Please note that all values here are machine-learned estimates of the indicated method's results, not actual calculations or measurements. Some random noise has been added.

The surrogate DFT-r2SCAN segregation energy (minimum dopant energy over interface sites minus its energy within the semiconductor) for the Au (fcc)/SiGe(001) heterointerface hosting Al occupying one Si site (remark: an idealized interface) is -1.20 eV.
Entry for Pd at an interstitial site bound to a vacancy with two B on neighbouring lattice sites in diamond cubic Si (Fd3̄m, #227): surrogate DFT-HSE06 neutral-interstitial binding energy = 3.9 eV.
This section concerns the N_i defect at the junction of CoSi and SiGe(001) (remark: an idealized interface), whose segregation energy (best interface site versus semiconductor bulk, negative values favour pile-up) in surrogate DFT-r2SCAN is -2.2 eV.
For reference, the surrogate DFT-HSE06 E_b (positive means attraction) for neutral defects for a complex of a silicon-for-oxygen substitution and the chromium interstitial (Si_O–Cr_i) in monoclinic hafnium zirconate (HfZrO4) (Pc, No. 7, ordered alloy structure) is 2.9 eV.
